Values estimated by a neural network for materials that may not exist

We ran ML-DFT (PBEsol) on Ru3Ni (P-6m2) and found that its intrinsic resistivity at 300 K is 12.5 μΩ·cm. We ran ML-r2SCAN meta-GGA on Sc2Cu2Sn (Cmmm) and found that its intrinsic resistivity at 300 K is 31.2 μΩ·cm. When InNb2B (P63/mmc) is calculated with ML-r2SCAN meta-GGA, the intrinsic resistivity at 300 K is 26.3 μΩ·cm. When IrSrGe3 (I4mm) is calculated with ML-PBEsol + spin-orbit coupling, the intrinsic resistivity at 300 K is 28.6 μΩ·cm. We ran ML-r2SCAN meta-GGA on NbSi (P213) and found that its intrinsic resistivity at 300 K is 22.6 μΩ·cm. When PdRh3Fe2 (P4/mmm) is calculated with ML-PBEsol + spin-orbit coupling, the intrinsic resistivity at 300 K is 9.8 μΩ·cm. When Ir2Ni (Immm) is calculated with ML-r2SCAN meta-GGA, the intrinsic resistivity at 300 K is 11.3 μΩ·cm. We ran ML-r2SCAN meta-GGA on ZnCaTe (Pnma) and found that its intrinsic resistivity at 300 K is 67 μΩ·cm. When Al2GaC (P63/mmc) is calculated with ML-r2SCAN meta-GGA, the intrinsic resistivity at 300 K is 19.5 μΩ·cm. We ran ML-PBEsol + spin-orbit coupling on KCa7Zr7Sb2Rh9 (Pmma) and found that its intrinsic resistivity at 300 K is 41.1 μΩ·cm. We ran ML-r2SCAN meta-GGA on Cu2In2Cd2Ti10Sr (P3m1) and found that its intrinsic resistivity at 300 K is 112 μΩ·cm. When TiCrN2 (R-3m) is calculated with ML-r2SCAN meta-GGA, the intrinsic resistivity at 300 K is 26.8 μΩ·cm. We ran ML-r2SCAN meta-GGA on Co2YSi2 (I4/mmm) and found that its intrinsic resistivity at 300 K is 12.8 μΩ·cm. When Np5Hg3 (P4/mmm) is calculated with ML-DFT (PBEsol), the intrinsic resistivity at 300 K is 92 μΩ·cm. When Cu5Co2MnZr3Si (I-4m2) is calculated with ML-DFT (PBEsol), the intrinsic resistivity at 300 K is 68 μΩ·cm. We ran ML-r2SCAN meta-GGA on Pd3Cu6Zn3Ba6Cs (P422) and found that its intrinsic resistivity at 300 K is 47 μΩ·cm. We ran ML-r2SCAN meta-GGA on RhCaO3 (Fm-3m) and found that its intrinsic resistivity at 300 K is 73 μΩ·cm. When CuC6 (P6/mmm) is calculated with ML-r2SCAN meta-GGA, the intrinsic resistivity at 300 K is 6.6 μΩ·cm. When Os2Zr4N (Fd-3m) is calculated with ML-DFT (PBEsol), the intrinsic resistivity at 300 K is 158 μΩ·cm. We ran ML-DFT (PBEsol) on ZnIn2 (P-62c) and found that its intrinsic resistivity at 300 K is 15.2 μΩ·cm. We ran ML-PBEsol + spin-orbit coupling on AlFeCr (I4mm) and found that its intrinsic resistivity at 300 K is 50 μΩ·cm. We ran ML-r2SCAN meta-GGA on HoZnSn (P63/mmc) and found that its intrinsic resistivity at 300 K is 27.7 μΩ·cm. When Ni2CrMnSc6Mg6 (Amm2) is calculated with ML-r2SCAN meta-GGA, the intrinsic resistivity at 300 K is 74 μΩ·cm. We ran ML-r2SCAN meta-GGA on NiIn3 (I4/mmm) and found that its intrinsic resistivity at 300 K is 13.0 μΩ·cm.